- Zr₃In/CdZnTe₂(001) contact: ML-r²SCAN with HSE06 band edges (remark: this method failed a lab check) n-type barrier height 0.6 eV
- Hf₃Si₂/6H-SiC(0001) contact: ML-r²SCAN with HSE06 band edges (remark: this method failed a lab check) n-type barrier height 0.7 eV
- VGe₂/Si(110) contact: ML-r²SCAN with HSE06 band edges (remark: this method failed a lab check) n-type barrier height 0.5 eV
- Rh₂P/BeTe(001) contact: ML-r²SCAN with HSE06 band edges (remark: this method failed a lab check) n-type barrier height 2.0 eV
- Y₃Ge₅/AlP(110) contact: ML-r²SCAN with HSE06 band edges (remark: this method failed a lab check) n-type barrier height 0.6 eV
- YRh/β-Ga₂O₃(010) contact: ML-r²SCAN with HSE06 band edges (remark: this method failed a lab check) n-type barrier height 0.1 eV
- ZrIr₃/O-terminated diamond(100) contact: ML-r²SCAN with HSE06 band edges (remark: this method failed a lab check) n-type barrier height 3.5 eV
- ErPt₂/AlGaAs₂(001) contact: ML-r²SCAN with HSE06 band edges (remark: this method failed a lab check; 4f levels left out) n-type barrier height 0.7 eV
- LaGe on InP(001): ML-r²SCAN with HSE06 band edges (remark: this method failed a lab check) n-type barrier height 0.0 eV
- LaZn₄/Si(110) contact: ML-r²SCAN with HSE06 band edges (remark: this method failed a lab check) n-type barrier height 0.5 eV
- Rh₂Si/O-terminated diamond(100) contact: ML-r²SCAN with HSE06 band edges (remark: this method failed a lab check) n-type barrier height 3.1 eV
- LaTe/AlN(0001) contact: ML-r²SCAN with HSE06 band edges (remark: this method failed a lab check) n-type barrier height 0.9 eV
- Ni2In3 on β-Ga2O3(001): ML-r²SCAN with HSE06 band edges (remark: this method failed a lab check) n-type barrier height 1.0 eV
- VPt₂/4H-SiC(0001̄) contact: ML-r²SCAN with HSE06 band edges (remark: this method failed a lab check) n-type barrier height 1.1 eV
- ZrVSi/GaSb(100) contact: ML-r²SCAN with HSE06 band edges (remark: this method failed a lab check) n-type barrier height 0.4 eV
- La₃In/4H-SiC(0001̄) contact: ML-r²SCAN with HSE06 band edges (remark: this method failed a lab check) n-type barrier height 2.1 eV
- RhBi/O-terminated diamond(100) contact: ML-r²SCAN with HSE06 band edges (remark: this method failed a lab check) n-type barrier height 2.9 eV
- TiAl₃/AlP(001) contact: ML-r²SCAN with HSE06 band edges (remark: this method failed a lab check) n-type barrier height 0.5 eV
- K/diamond(110) contact: ML-r²SCAN with HSE06 band edges (remark: this method failed a lab check) n-type barrier height 3.6 eV
- Cu₂As/GaP(100) contact: ML-r²SCAN with HSE06 band edges (remark: this method failed a lab check) n-type barrier height 1.3 eV
- ErPt₂/BeTe(001) contact: ML-r²SCAN with HSE06 band edges (remark: this method failed a lab check; 4f levels left out) n-type barrier height 1.6 eV
- V₃Rh/β-Ga₂O₃(010) contact: ML-r²SCAN with HSE06 band edges (remark: this method failed a lab check) n-type barrier height 0.2 eV
- Ta₂AlC/ZnO(0001̄) contact: ML-r²SCAN with HSE06 band edges (remark: this method failed a lab check) n-type barrier height 0.1 eV
- HfPt₃/Ge(110) contact: ML-r²SCAN with HSE06 band edges (remark: this method failed a lab check) n-type barrier height 0.6 eV